La6Si11Ir2Rh3 in P6/mmm / ML-r²SCAN / elastic shear modulus: 65 GPa
bixbyite Nd2O3, V_O migration, ion charge: -2, path: the easiest / ML-HSE06 on a learned potential's paths / migration barrier: 0.85 eV
ZrO2 with a GaTa overlayer, with 2 interfacial O atoms per nm² / ML-r²SCAN (remark: a learned potential made the glass; this method failed a lab check) / gate electrode EWF: 4.12 eV
tetragonal Hf2N in No. 141 / ML-r²SCAN / B0: 196 GPa
tetragonal KAgCuSbO4(100) surface in No. 82 / ML-r²SCAN+rVV10 / VBM depth below vacuum: 4.44 eV
monoclinic Ca3Zr7SnPb9O25 in No. 9 / ML-r²SCAN / isotopically pure average lattice thermal conductivity at 300 K (r2SCAN, BTE): 1.23 W/(m K)
Rb2LaTaZn2Cu8O12 in P1 / ML-HSE / optical permittivity ε_opt: 3.82
Ba2DyNbO6 in P21/c / ML-r²SCAN (remark: without LO-TO splitting) / highest optical phonon frequency at Γ: 805 cm-1